{"compound": "SrCaPb", "space_group": "Pnma", "system": "300 K", "method": "ML-DFT (r2SCAN)", "isotopically pure lattice thermal conductivity [W m⁻¹ K⁻¹]": 1.6}
{"compound": "SbAs3Te6", "space_group": "R3m", "method": "ML-hybrid DFT (HSE06)", "estimated E_gap [eV]": 0.5}
{"compound": "ordered Cd0.5Zn0.5Se", "space_group": "Cm", "system": "Li on the Zn site", "method": "ML-hybrid DFT (HSE06)", "remark": "further charges may be stable", "acceptor ionization energy (1-/0) [eV]": 0.0}
{"compound": "SrAg4Bi", "space_group": "F-43m", "method": "ML-DFT (r2SCAN)", "bulk modulus [GPa]": 67}
{"compound": "monolayer SnO on Ir(100)", "method": "ML-r²SCAN+rVV10 with HSE06 band edges", "remark": "this method failed a lab check", "Schottky barrier to the conduction band [eV]": 2.1}
{"compound": "a-Hf0.71Lu0.2Ta0.05La0.04Ox", "method": "ML-r²SCAN+rVV10", "remark": "a learned potential made the glass", "formation energy [eV atom⁻¹]": -3.7}
{"compound": "Ba2NiSi2O7", "space_group": "P-421m", "method": "ML-DFT (r2SCAN)", "low-frequency dielectric constant": 8}
{"compound": "amorphous Sb51Ge3P40Se6", "method": "ML-r²SCAN+rVV10", "remark": "a learned potential made the glass", "formation energy [eV atom⁻¹]": 0.1}